Output of a DFT surrogate for possibly hypothetical materials (not first-principles results)

We ran ML-DFT (r2SCAN) on AlEr₂Ga₂O₁₅ScSi₃ (space group Pna2₁) and found that its E_f is -3.18 eV/atom.
We ran ML-PBE0 on B₂Ga₂O₇Sr (space group C2/c) and found that its total (electronic + ionic) dielectric constant is 7.2.
We ran ML-DFT (r2SCAN) on the a-HfO₂/crystalline Pt₃Ca interface, interfacial oxygen 7 nm⁻² (remark: a learned potential made the glass; this method failed a lab check) and found that its effective metal work function is 5.32 eV.
When a-Si₀.₇Mg₀.₂Y₀.₁Ox is calculated with ML-DFT (r2SCAN) (remark: a learned potential made the glass), the E_form is -3.00 eV/atom.
When Sᵢ diffusion in B₂CdHf₂O₃S₈ (space group Fd3̄m) (ion charge: -2, path: the easiest) is calculated with ML-r2SCAN on a learned potential's paths, the diffusion energy barrier is 0.68 eV.
When B₂H₂O₅Sr (space group P2₁/c) is calculated with ML-r2SCAN+rVV10, the E_f is -2.42 eV/atom.
We ran ML-r2SCAN+rVV10 on a NbSe₂ contact to single-layer WSSe (S side down) and found that its unrelaxed work of adhesion is 0.30 J/m^2.
When monolayer Bi2Se3 on HfSiS is calculated with ML-r2SCAN+rVV10 with HSE06 band edges (remark: this method failed a lab check), the n-type barrier height is -0.56 eV.
When the (001) surface of HgTe2Se (space group P21/m) is calculated with ML-r2SCAN+rVV10, the specific surface energy is 0.24 J/m^2.
We ran ML-GW (G₀W₀@r2SCAN) on As₂BaCa₂ (space group P3̄m1) and found that its predicted electronic band gap is 2.55 eV.
When AlInLi₃S₂Se (space group C2) is calculated with ML-r2SCAN+rVV10 (remark: without LO-TO splitting), the highest phonon wavenumber at q = 0 (without LO–TO splitting) is 479 1/cm.
When C12H12N4O8P2Ca2 (space group P21/c) is calculated with ML-r2SCAN+rVV10, the electron effective mass m* is 8.6 m_e.